{"formula": "NiZn4Al7Sn4As16", "sg": "I-4", "xc": "ML-r2SCAN+rVV10", "magnetisation [T]": 0.009}
{"formula": "potassium barium terbium bromide (KBaTbBr6)", "sg": "P-31c", "case": "neutral vacancy on the K sublattice, μ_K at the K-rich limit", "xc": "ML-r2SCAN+rVV10", "unrelaxed formation energy [eV]": 5.5}
{"formula": "terbium copper arsenide (TbCuAs2)", "sg": "P4/nmm", "xc": "ML-DFT (r2SCAN)", "states at Fermi level [per eV per atom]": 0.205}
{"formula": "Hf3Sn2Ni2", "sg": "C2/m", "xc": "ML-DFT (r2SCAN)", "Poisson ratio": 0.317}
{"formula": "Ba3La9Co4Rh4 intermetallic", "sg": "C2/m", "xc": "ML-DFT (r2SCAN)", "width of hyperbolic range [eV]": 0.000}
{"formula": "BaPdAg2Ga4 intermetallic", "sg": "R-3m", "xc": "ML-DFT (r2SCAN)", "cohesive energy with spin-orbit coupling [eV/atom]": 3.21}
{"formula": "CeTe2O6", "sg": "P21/c", "xc": "ML-DFT (r2SCAN)", "distance to the next valence band [eV]": 0.002}
{"formula": "YUTaO3", "sg": "P-3m1", "xc": "ML-DFT (r2SCAN)", "absorption of a small sphere in water (400 to 700 nm) [μm²/μm³]": 22.9}